Machine-learning estimates, not calculations

{"formula": "SiC (carborundum)", "sg": "P6_3mc", "case": "arsenic hopping between interstitial positions, 4H, +1 charge state", "xc": "ML-estimated r²SCAN", "migration barrier [eV]": 2.46}
{"formula": "Si3N4", "sg": "P63/m", "case": "Mn migration by the interstitial mechanism, β-phase, charge +1", "xc": "surrogate r²SCAN", "migration barrier [eV]": 0.17}
{"formula": "CdTe (cadmium(II) telluride)", "sg": "F-43m", "case": "vanadium hopping between interstitial positions, zinc-blende, +2 charge state", "xc": "surrogate r²SCAN", "migration barrier [eV]": 0.97}
{"formula": "HfO2 (hafnium(IV) oxide)", "sg": "Pca2_1", "case": "iron hopping between interstitial positions, polar orthorhombic, +3 charge state", "xc": "ML-predicted HSE", "migration barrier [eV]": 3.06}
{"formula": "CaF2 (calcium difluoride)", "sg": "Fm-3m", "case": "zirconium hopping between interstitial positions, fluorite-type, +2 charge state", "xc": "estimated r²SCAN", "migration barrier [eV]": 2.03}
{"formula": "ZrO2 (zirconium(IV) oxide)", "sg": "P2_1/c", "case": "gold hopping between interstitial positions, monoclinic, +1 charge state", "xc": "ML-r²SCAN", "migration barrier [eV]": 2.33}